Estimates from a network trained on simulations for real and hypothetical materials (not simulated directly).

When ScCo on Si(111), with segregated In is calculated with ML-r2SCAN with HSE06 band edges (remark: this method failed a lab check), the Schottky barrier Φn is 0.3 eV.